Estimates, from a fitted model

# ML-estimated formation enthalpy [eV/atom]; ML-estimated volume modulus [GPa]; ML-estimated Young's modulus E [GPa]; ML-estimated atomic volume Ω [Å³]
Ni3O is -0.45 184 170 10.1
Co0.04Ni0.96Te0.89 is -0.26 76 90 18.6
HfAl0.31Zn2.69 is -0.32 108 150 16.2
In4Rh3 is -0.49 137 150 18.1
Ru3W is -0.07 311 430 14.1
SrSiF6 is -3.81 52 67 12.1
TbPSe4 is -0.99 37.2 43 26
Cs8GeS6 (P63cm) is -1.29 16.8 18 38